# A fitted model's guesses for materials that may not exist

ML-r2SCAN+rVV10 gives Li₆Bi₁₁Sb₄ (space group P6̄m2, hexagonal) a T_vis of a 10 nm film of 17.6 %.
ML-DFT-r2SCAN predicts that ordered BaPt₃Ge₀.₅Si₀.₅ (space group C2/m, monoclinic) has a T_vis of a 10 nm film of 23.9 %.
ML-DFT-r2SCAN predicts that Ga23Ni6Mo3W2 (space group P4/mmm) has a T_vis of a 10 nm film of 18.2 %.
ML-DFT-r2SCAN gives ordered SrRh₂Al₀.₅Ga₁.₅ (space group P4̄m2, tetragonal) a T_vis of a 10 nm film of 27.2 %.
ML-DFT-r2SCAN gives Rh₄GaSi₃ (space group R3, rhombohedral) a T_vis of a 10 nm film of 27.1 %.
ML-DFT-r2SCAN gives Co₃Y (space group P6₃/mmc, hexagonal) a T_vis of a 10 nm film of 20.3 %.
ML-r2SCAN+rVV10 gives Sr2MgZnBi4 (space group I-4m2) a T_vis of a 10 nm film of 38.2 %.
ML-DFT-r2SCAN gives CaPt6B3 (space group Cm) a T_vis of a 10 nm film of 24.1 %.
ML-DFT-r2SCAN predicts that Sr7SnGe2N2 (space group Cmmm) has a T_vis of a 10 nm film of 36.5 %.
ML-DFT-r2SCAN gives BaY₆AlGe₈ (space group P4/mmm, tetragonal) a T_vis of a 10 nm film of 27.5 %.
ML-DFT-r2SCAN gives Ni₂YIn (space group Fm3̄m, cubic) a T_vis of a 10 nm film of 37.6 %.
ML-DFT-r2SCAN gives IrAg4 (space group I4/m) a T_vis of a 10 nm film of 23.0 %.
ML-DFT-r2SCAN gives Y₃Au₂Zn₄ (space group C2/m, monoclinic) a T_vis of a 10 nm film of 42.6 %.
ML-DFT-r2SCAN predicts that Hf₂NbAl₈Ni₂Ir (space group Pccm, orthorhombic) has a T_vis of a 10 nm film of 23.4 %.
ML-DFT-r2SCAN predicts that Ti6Ge4Pd7Pt (space group P-4m2) has a T_vis of a 10 nm film of 19.5 %.
ML-DFT-r2SCAN predicts that Ni₂GaS₃ (space group I4̄m2, tetragonal) has a T_vis of a 10 nm film of 57.4 %.
ML-r2SCAN+rVV10 predicts that ordered S₀.₅Te₁.₅Ni (space group C2/m, monoclinic) has a T_vis of a 10 nm film of 26.6 %.
ML-DFT-r2SCAN predicts that LaIr3Ge2 (space group P6/mmm) has a T_vis of a 10 nm film of 27.4 %.
ML-DFT-r2SCAN gives ZrAgInSn (space group Pmmm, orthorhombic) a T_vis of a 10 nm film of 19.5 %.
ML-DFT-r2SCAN gives NiZr₃S₆ (space group P3̄1c, trigonal) a T_vis of a 10 nm film of 49.7 %.
ML-DFT-r2SCAN gives Sr₂Pd₄B₃ (space group I4̄m2, tetragonal) a T_vis of a 10 nm film of 37.4 %.
ML-DFT-r2SCAN predicts that Y₂Rh₄AuSb₃ (space group P4̄m2, tetragonal) has a T_vis of a 10 nm film of 30.5 %.
ML-DFT-r2SCAN gives CaRu3Si2 (space group P6/mmm) a T_vis of a 10 nm film of 37.6 %.
ML-DFT-r2SCAN predicts that TiCoMgPt (space group Pmmm, orthorhombic) has a T_vis of a 10 nm film of 17.7 %.